- P63/mmc Ti2AlN(0001) on Pna21 ZnGeN2(010): ML-r²SCAN+rVV10 with HSE06 band edges (remark: this method failed a lab check) barrier height Φ<sub>Bn</sub> 0.67 eV